Estimates, from a fitted model

For each compound: ML-estimated coefficient of thermal expansion [10⁻⁶ K⁻¹]; ML-estimated bulk modulus [GPa]
CsH₄.₉O₀.₁C₅ 32.0 10
Cu₁.₈Se₀.₉S₀.₁ 16.7 80
AsY₇O₁₂ 9.4 150
AlZrMo₂N₂ 7.7 220
Ga₅La₃O₁₂ (Ia-3d) 8.1 150
Sc₀.₉₄Tm₀.₀₆BO₃ (R-3c) 4.7 160
C₂NClO₂ 30.9 7.4
TlP 7.9 55
Ba3GeMgO6 12.3 90
Ca2FeH6 15.8 62
Mn₂Sb₀.₉₆Bi₀.₀₄ 30.2 53
Ag₃Si 19.9 110
Ca(PO4)Cl (Cmcm) 17.3 58
CrGe₅.₅₆₇Sn₀.₂₉₃ 14.9 90
Al4SiS4 9.5 50
FeNaSe₂ 20.3 27